Estimates for ideal, clean interfaces

crystal; functional; work of separation [J/m²]
cubic LaRu₂(110) covered by hexagonal Zn(0001); surrogate r2SCAN+rVV10; 2.68
rhombohedral KLaO₂(101̄4) covered by cubic HfPdSn(110); surrogate r2SCAN+rVV10; 1.26
cubic Pd(111) covered by cubic Na(110); surrogate r2SCAN+rVV10; 1.99
tetragonal LaCuOSe(101) covered by monoclinic Zn₂V₂O₇(110); surrogate r2SCAN+rVV10; 0.83